At the ML-DFT-r2SCAN level, the (310) surface of thallium gold sulfide TlAuS$_{2}$ [#127] shows a γ$_{surf}$ of 0.20 J/m^2.
At the ML-DFT-r2SCAN level, the rubidium barium oxide Rb$_{2}$BaO$_{2}$ [#164] shows a predicted VBM–CBM gap of 2.05 eV.
According to ML-r2SCAN with HSE06 band edges, Nb$_{3}$In on Si(001), with Se segregation (remark: this method failed a lab check) has an n-SBH of 0.31 eV.
At the ML-r2SCAN+U level, the barium cobalt oxide Ba$_{5}$CoO$_{6}$ [#126] (remark: without LO-TO splitting) shows a top zone-centre optical mode of 528 cm^-1.
At the ML-DFT-r2SCAN level, the titanium tin oxide Ti$_{3}$SnO$_{8}$ [#3] (T = 300 K) shows a lattice thermal conductivity without isotope scattering of 8.0 W/m·K.
At the ML-HSE06 with spin–orbit coupling level, In0.6875Ga0.3125As/In0.875Ga0.125As0.375P0.625 on InP(001) (remark: this method failed a lab check) shows a valence band lineup (first layer measured from the second layer) of 0.28 eV.
At the ML-DFT-HSE06 level, the thallium actinium bismuth telluride Tl$_{3}$AcBi$_{2}$Te$_{6}$ [#12] shows a predicted VBM–CBM gap of 1.13 eV.
At the ML-DFT-r2SCAN level, N$_{2}$OSi$_{2}$ [#9] shows a hole effective mass of 2.42 m_0.